These calculated values have been blurred a little, so none is exact

{"formula": "monoclinic hafnium dioxide", "sg": "P2₁/c, #14", "case": "C_O–v_O pair", "xc": "approximate HSE06", "pairing energy (energy released on pairing) for C_O²⁻ + v_O²⁺ ⇌ (C_O-v_O)⁰ [eV]": 2.06}